Rough figures, taken from calculations and perturbed at random

cubic BAs in #216, antisite As on the B sublattice neighboring Si at the B position (AsB–SiB) by approximate HSE06 => (+3/+2) CTL above the VBM 0.36 eV
wurtzite GaN in P63mc, Fe on Ga's site next to a vacancy of N by approximate HSE06 => (+2/+1) CTL above the VBM 0.42 eV
h-BN, H interstitial neighboring a H interstitial (H$_{i}$–H$_{i}$) by approximate HSE06 (remark: H_i–H_i(+2) is lower with its parts further apart) => association energy for H$_{i}^{+1}$ + H$_{i}^{+1}$ ⇌ (H$_{i}$–H$_{i}$)$^{+2}$ (isolated defects minus complex) -0.76 eV
InP, Be at the In position neighboring Zn at the In position (BeIn–ZnIn) by approximate HSE06 (remark: the host may rearrange around Be_In–Zn_In(0)) => association energy for Be$_{In}^{-1}$ + Zn$_{In}^{-1}$ + 2 h⁺ ⇌ (Be$_{In}$–Zn$_{In}$)$^{0}$ (isolated defects minus complex) 0.45 eV
corundum (Al$_2$O$_3$), Mg at the Al position neighboring a Cu interstitial (Mg$_{Al}$–Cu$_{i}$) by approximate HSE06 (remark: the host may rearrange around Mg_Al–Cu_i(-2); Mg_Al–Cu_i can rearrange into a lower defect; the host may rearrange around Cu_i(-1)) => association energy for Mg$_{Al}^{-1}$ + Cu$_{i}^{-1}$ ⇌ (Mg$_{Al}$–Cu$_{i}$)$^{-2}$ (isolated defects minus complex) -0.09 eV
monoclinic HfO2 in P21/c, Ca on Hf's site next to Si on Hf's site by approximate HSE06 (remark: some electrons of Ca_Hf–Si_Hf(-3) may be the host's own; some electrons of Ca_Hf–Si_Hf(-4) may be the host's own; Ca_Hf–Si_Hf(-4) may not be converged) => (-3/-4) CTL above the VBM 5.1 eV
β-Ga2O3 in C2/m, Si on Ga's site next to Zn on Ga's site by approximate HSE06 => association energy for Si$_{Ga}^{+1}$ + Zn$_{Ga}^{0}$ ⇌ (Si$_{Ga}$–Zn$_{Ga}$)$^{+1}$ (isolated defects minus complex) -0.02 eV
Si, substitutional Pt impurity neighboring interstitial Si (Pt$_{Si}$–Si$_{i}$) by approximate HSE06 (remark: Pt_Si–Si_i(0) has rearranged away from the named sites) => association energy for neutral defects (isolated defects minus complex) 3.82 eV
C-type Y$_2$O$_3$, Ge at the Y position neighboring the Y vacancy (GeY–VY) by approximate HSE06 (remark: Ge_Y–v_Y(+2) can rearrange into a lower defect; the host may rearrange around Ge_Y–v_Y(+2); a lower state of Ge_Y–v_Y(+2) may be missing; the host may rearrange around Ge_Y–v_Y(+1)) => (+2/+1) CTL below the CBM 5.32 eV
AlN, Ge at the Al position neighboring interstitial N (Ge$_{Al}$–N$_{i}$) by approximate HSE06 => (+2/+1) CTL above the VBM 1.27 eV
GaP, N at the P position neighboring a H interstitial (N$_{P}$–H$_{i}$) by approximate HSE06 => association energy for N$_{P}^{0}$ + H$_{i}^{-1}$ ⇌ (N$_{P}$–H$_{i}$)$^{-1}$ (isolated defects minus complex) 0.47 eV
zinc-blende SiGe, P at the Si position neighboring the Si vacancy (PSi–VSi), an ordered alloy by approximate HSE06 (remark: P_Si–v_Si(-3) can rearrange into a lower defect; P_Si–v_Si can rearrange into a lower defect; P_Si(+1) can rearrange into a lower defect) => association energy for P$_{Si}^{+1}$ + V$_{Si}^{-3}$ + e⁻ ⇌ (P$_{Si}$–V$_{Si}$)$^{-3}$ (isolated defects minus complex) 0.92 eV
bulk 2H-MoS$_2$, migration of the N$_{S}$–V$_{S}$ pair, q=-1, unpaired electrons: 2 by approximate r²SCAN => migration barrier within the (0 0 1) plane 2.4 eV
fluorite-type CaF$_2$, H hopping between interstitial positions, q=+1 by approximate r²SCAN => 3D migration barrier 0.95 eV
orthorhombic Si$_2$N$_2$O, Sn hopping between interstitial positions, q=0 by approximate r²SCAN => migration energy (E$_m$) parallel to [0 0 1] 1.09 eV
monoclinic ZrO$_2$ in #14, Ga at the Zr position neighboring N at the O position (GaZr–NO) by approximate HSE06 => association energy for Ga$_{Zr}^{-1}$ + N$_{O}^{-1}$ ⇌ (Ga$_{Zr}$–N$_{O}$)$^{-2}$ (isolated defects minus complex) 0.05 eV
cuprite Cu$_2$O, Zn at the Cu position neighboring a H interstitial (Zn$_{Cu}$–H$_{i}$) by approximate HSE06 => association energy for Zn$_{Cu}^{+1}$ + H$_{i}^{+1}$ ⇌ (Zn$_{Cu}$–H$_{i}$)$^{+2}$ (isolated defects minus complex) -0.41 eV
La2O3 in P-3m1, W migration by the interstitial mechanism, hexagonal, charge +2 by approximate r²SCAN => migration barrier within the (0 0 1) plane 2.16 eV
α-quartz SiO$_2$ in #154, Al at the Si position neighboring the O vacancy (AlSi–VO) by approximate HSE06 => association energy for p-type limit, E$_F$ = E$_v$ (isolated defects minus complex) 1.69 eV
GaAs, Te at the As position neighboring the As vacancy (TeAs–VAs) by approximate HSE06 (remark: the host may rearrange around Te_As–v_As(0); Te_As–v_As can rearrange into a lower defect; v_As can rearrange into a lower defect) => association energy for Te$_{As}^{+1}$ + V$_{As}^{-1}$ ⇌ (Te$_{As}$–V$_{As}$)$^{0}$ (isolated defects minus complex) 0.1 eV
cubic diamond (C), substitutional S impurity neighboring a substitutional Si impurity (SC–SiC) by approximate HSE06 => association energy for neutral defects (isolated defects minus complex) 0.3 eV
rhombohedral LaAlO3 in R-3c, Sr on La's site next to a vacancy of La by approximate HSE06 => (-3/-4) CTL above the VBM 1.1 eV
bixbyite In$_2$O$_3$, Mg at the In position neighboring N at the O position (MgIn–NO) by approximate HSE06 => association energy for neutral defects (isolated defects minus complex) 1.39 eV
cubic Sc$_2$O$_3$ in #206, Mg at the Sc position neighboring the Sc vacancy (MgSc–VSc) by approximate HSE06 (remark: Mg_Sc–v_Sc(+1) can rearrange into a lower defect; the host may rearrange around Mg_Sc–v_Sc(+1); the host may rearrange around v_Sc(+1)) => association energy for Mg$_{Sc}^{0}$ + V$_{Sc}^{+1}$ ⇌ (Mg$_{Sc}$–V$_{Sc}$)$^{+1}$ (isolated defects minus complex) 1.05 eV